None of the values below was calculated or measured; each is a machine-learned estimate of what the named method would yield. Some random noise has been added.

Within the surrogate HSE06 approximation, the binding energy (drop in energy from two distant neutral defects to one neutral pair) for an interstitial Pt atom and the P_O substitutional defect on neighbouring sites in MgO (Fm-3m) takes the value 5.0 eV.
Using surrogate r2SCAN, we find that the best-site segregation energy for an interface between NiGe and SiGe(001) containing C on the Si sublattice (remark: an idealized interface) is 0.0 eV.
Within surrogate r2SCAN+rVV10, the film-substrate work of separation (including relaxation, with the impurity remaining on the surface where it is more stable) for the TiN(001)-on-fluorite-type CaF2(110) interface carrying an amount of B equivalent to 0.61 ML (remark: this method failed a lab check: a work of adhesion's change between two substrates) comes to 1.02 J/m².
The pair binding energy (neutral charge states, negative if unbound) obtained with surrogate HSE06 for the nearest-neighbour pair of an extra Cu atom between lattice sites and an interstitial S atom in SrTiO3 (I4/mcm) is about 2.7 eV.
For an interstitial Al atom immediately neighbouring the Na_i defect in bixbyite Sc2O3, we find the surrogate HSE06 binding energy (energy released when two neutral defects form a neutral pair) to be about -0.5 eV.
Next is the nearest-neighbour configuration of the Ru-on-Si substitution and a single Nb interstitial in SiGe, where surrogate HSE06 puts the binding energy (drop in energy from two distant neutral defects to one neutral pair) at 2.05 eV.
We consider interstitial Cr at the Si(110) face beneath a layer of Ru (remark: an idealized interface), for which the surrogate r2SCAN minimum segregation energy (interface minus semiconductor interior, at the most favourable site) is -2.78 eV.
The surrogate HSE06 defect-defect binding energy for the F_Ge substitutional defect with the Mn_i defect as its nearest neighbour in SiGe, ordered as zinc blende (the real alloy is random) (remark: all defects neutral) is 2.77 eV.
Here the bulk-to-interface segregation energy for the Nb_i defect at an interface site in the Sb (arsenic type)/Ge(001) stack (remark: an idealized interface) is given by surrogate r2SCAN as -1.9 eV.
Going by surrogate r2SCAN, the work of separation for Ag(111) on Ru-ended caesium chloride-type RuSi(111) with F at 10.2 atoms per nm² between them (remark: not checked against measurements) should be 0.6 J/m².
Turning to a vacancy with two N and one Ga on neighbouring lattice sites in germanium, the surrogate HSE06 full dissociation energy (cost of separating the cluster into a vacancy and individual dopants, all neutral) amounts to about 4.1 eV.
Next is the first-neighbour pair formed by B occupying one Ge site and Al on a host lattice site in germanium, where surrogate HSE06 puts the binding energy (neutral pair relative to its separate neutral parts, positive if bound) at about 0.08 eV.
The relaxed separation energy per unit area that surrogate r2SCAN assigns to the interface between Ni(111) and fluorite-type BaF2(111) containing 0.38 ML of Mn (remark: not checked against measurements) is about 1.0 J/m2.
Entry for the Sn_Si substitutional defect as a nearest neighbour of a substitutional Hf atom in Si: surrogate HSE06 binding energy (separated minus paired, all defects neutral) = 0.6 eV.
In the surrogate r2SCAN description of the Sn(100)/fluorite-type CaF2(111) interface with 3.5 atoms/nm² of F (remark: not checked against measurements), the relaxed separation work (lower of the values for leaving the impurity on the film or on the substrate) is 0.18 J/m2.
The table lists the surrogate r2SCAN energy of segregation (dopant at the optimal interface site minus dopant in the semiconductor) for an interface between HfGe2 and Si(110) containing B on the Si sublattice (remark: an idealized interface) as -0.8 eV.
